# Properties predicted by machine learning for real and hypothetical materials (not simulated directly)

Y<sub>4</sub>AlFeSi<sub>4</sub> [P3] by ML-DFT (r2SCAN) => interband ε2 (2 eV) 17
CaNi<sub>4</sub>Ga<sub>8</sub> [I4/mmm] by ML-DFT (r2SCAN) => interband ε2 (2 eV) 19
Rh8Sb3 [R-3c] by ML-DFT (r2SCAN) => interband ε2 (2 eV) 30
YGeSn<sub>2</sub> [Immm] by ML-DFT (r2SCAN) => interband ε2 (2 eV) 25
BaPdRu<sub>2</sub>Si<sub>2</sub> [P-3m1] by ML-DFT (r2SCAN) => interband ε2 (2 eV) 14
La<sub>14</sub>In<sub>12</sub>Si<sub>3</sub>Pd<sub>9</sub> [P-1] by ML-DFT (r2SCAN) => interband ε2 (2 eV) 20
IrPd3 [P4/nmm] by ML-DFT (r2SCAN) => interband ε2 (2 eV) 21
NiZnGe [P31m] by ML-DFT (r2SCAN) => interband ε2 (2 eV) 16